Estimates, from a fitted model

For each compound: ML-estimated mean atomic volume [Å³]; ML-estimated formation enthalpy [eV atom⁻¹]; ML-estimated melting point T_m [K]; ML-estimated Debye θ [K]; ML-estimated thermal conductivity [W m⁻¹ K⁻¹]
W2Te5: 27.1 -0.09 1182 135 3.3
AgCdTa2H10C4O22: 11.06 -1.50 719 292 1.7
CrSiS3: 19.18 -0.86 1261 337 2.8
Si9H5Cl: 17.31 -0.07 739 382 6.0
Sr7MnFe6F34: 13.84 -3.32 1059 352 1.9
Pt2Fe17: 12.55 -0.06 1710 381 38
cubic Ba2Sb2O7 [Fd-3m]: 14.51 -2.40 1850 456 3.4
RuAs2O7: 12.30 -1.31 1147 398 7.6
Co2TeCl2O3: 16.88 -1.19 1024 266 2.0
AgLi2P: 15.17 -0.55 1120 349 3.4
hexagonal HoCo2Te2 [P6_3/mmc]: 20.4 -0.66 1496 217 4.1
Na2H8C6N11S2: 11.58 -0.05 462 296 1.5
MnMg2In: 19.53 -0.07 983 291 16
Li6.7PS4.2O1.05Cl0.3: 15.77 -1.52 1159 414 1.6
Ag8Al: 16.82 -0.04 1160 222 160
Bi9Cl2 [P21/m]: 33.2 -0.25 605 113 2.7
Sn4Sm2Sr6O17: 14.30 -2.89 2285 457 2.2
OsIrEu4: 29.2 -0.27 1159 146 2.1
Ag5In2O5: 14.83 -0.81 1135 214 1.9
La3K3Si3TeSe14: 28.5 -1.32 1194 196 0.65
ReBiCl8O: 26.7 -0.88 420 135 0.62
Ir4Ta2Br10O: 26.2 -0.73 780 125 1.0
CoAlC2N3F5: 13.09 -1.60 704 366 2.5
VYCa2O6: 13.54 -3.28 1910 498 3.0